Crystal & Symmetry & Case & Method & Remark & Result \\
\hline
BaAl$_{2}$O$_{7}$B$_{2}$ & R32 & substitutional Ti on the Al site (TiAl), at the allowed chemical potentials that minimize its formation energy & ML-r²SCAN with HSE06 band edges & further charges may be stable & formation energy (E$_{F}$ = E$_{g}$/2) 0.24 eV \\
Pt$_{61}$Co$_{17}$B$_{22}$ glass & - & - & ML-DFT (r2SCAN) & a learned potential made the glass & formation energy relative to the pure elements -0.19 eV atom⁻¹ \\
In$_{2}$TaLa$_{3}$ & P4/mmm & (110) surface plane & ML-DFT (r2SCAN) & - & meta-GGA (r2SCAN) adsorption energy for *Cl -2.89 eV \\
I41/amd YPO4(100) on Pnna GeAsSe(001) & - & - & ML-r²SCAN+rVV10 with HSE06 band edges & - & band offset VBM(YPO$_{4}$) − VBM(GeAsSe) -2.37 eV \\
P63/mmc Hf2S(0001) on I4mm BaSrTi2O6(110) [perovskite (100)], fit 2 & - & - & ML-r²SCAN+rVV10 with HSE06 band edges & this method failed a lab check & n-type barrier height 0.04 eV \\
(SnO$_{2}$)$_{0.86}$(Ga$_{2}$O$_{3}$)$_{0.075}$(ZnO)$_{0.065}$ glass & - & - & ML-r²SCAN with HSE06's shift & a learned potential made the glass; this method failed a lab check & predicted Tauc-plot optical bandgap 2.24 eV \\
melt-quenched amorphous titanium zirconium oxide (Zr/(Ti+Zr) = 0.23) & - & - & ML-r²SCAN+rVV10 & a learned potential made the glass & Young's modulus 128 GPa \\
amorphous Si74Ta16Ti10 oxynitride with 39% N & - & - & ML-DFT (r2SCAN) & a learned potential made the glass & predicted band gap (tail states included) 2.07 eV \\
Ni$_{16}$LaHf$_{7}$Si$_{8}$ & R3m & (10-14) surface plane & ML-DFT (r2SCAN) & - & γ$_{surf}$ 2.10 J/m2 \\
MnZnSi$_{2}$N$_{4}$ & I-4 & substitutional Al on the Zn site (AlZn) & ML-hybrid DFT (HSE06) & further charges may be stable & ε(+1/0) − E$_{v}$ 3.88 eV \\
Ge$_{2}$NbO$_{6}$ & P2$_{1}$/c & - & ML-DFT (r2SCAN) & - & isotopically pure average lattice thermal conductivity at 300 K (r2SCAN, BTE) 4.6 W/m·K \\
Ga$_{3}$RhHf$_{4}$ & Pmna & - & ML-DFT (r2SCAN) & - & predicted energy gap 0.00 eV \\
CaO(100) on a 4H SiC(10-10) substrate, coincidence cell 3 & - & - & ML-r²SCAN+rVV10 & this method failed a lab check & work of separation W$_{sep}$ 1.46 J/m2 \\
V(110) on top of orthorhombic perovskite-structured LaInO$_{3}$(010) & - & - & ML-r²SCAN+rVV10 with HSE06 band edges & - & n-type barrier height 0.85 eV \\
AgCu$_{4}$Gd & F-43m & - & ML-vdW-DF3-opt2 & - & predicted energy gap 0.00 eV \\
TiTeAs & P2$_{1}$/m & (001) surface plane & ML-r²SCAN+rVV10 & - & γ$_{surf}$ 0.37 J/m2 \\